# A fitted model's guesses for materials that may not exist

Formula	Space group	Method	Imaginary part of the relative permittivity at 633 nm
Ga2Sb5P5Au12	Cmmm	ML-r2SCAN	21.9
Ta2Zn4Ge9Pt9	Cmm2, #35	ML-r2SCAN	22.0
Pd3In	Cmcm, #63	ML-r2SCAN	17.1
LaY4Si5	Immm, #71	ML-r2SCAN	16.0
Sc10MoBi5	P63/mmc	ML-r2SCAN	16.6
Hf3Ni2PdGa3	P-62m	ML-r2SCAN	27.2
Ba3Cu4Sb4	C2/m, #12	ML-r²SCAN+rVV10	15.3
NiPd6Pt	P4/mmm, #123	ML-r2SCAN	19.9
SrPdMg2	Cmcm	ML-r2SCAN	7.6
Y2Ag7In3	P2/m, #10	ML-r2SCAN	11.6
Zr3CoGa	C2/m, #12	ML-r2SCAN	22.6
Pd8GaAl2	Immm, #71	ML-r2SCAN	21.0
TiPd4Zn5	P4/mmm, #123	ML-r2SCAN	15.2
LaYGaGe	Amm2, #38	ML-r2SCAN	15.9
In2NbIr9	P4/mmm	ML-r2SCAN	36.2
FeTa2Pd	R-3m, #166	ML-r2SCAN	24.7
Ta6MgAu	I4/mmm, #139	ML-r2SCAN	22.1
Sc2Rh2Sn	C2/c, #15	ML-r2SCAN	18.2
RhPdCuAu	F-43m	ML-r2SCAN	20.9
Sr6In3Co9Si4Sn8	P-4m2, #115	ML-r2SCAN	14.9
Sr2LaMg9Pt3	P4mm	ML-r2SCAN	12.0
TaZn2In10Ga4W	R3m, #160	ML-r2SCAN	33.3
Sr2MgRh3As4	P-31m	ML-r2SCAN	8.1
HfPt12Y3	P4/mmm	ML-r2SCAN	26.8